compound  symmetry  system  functional  surface energy γ [J m-2]
ScAlN2  Pmc21  (100) surface  ML-r²SCAN  1.78
MnLaSiB3  No. 139  (103) face  ML-r²SCAN  1.55
Zn3Al2Sn3  No. 215  (211) face  ML-r²SCAN  0.68
GaMnHf2  No. 123  (211) face  ML-GGA-PBEsol  2.31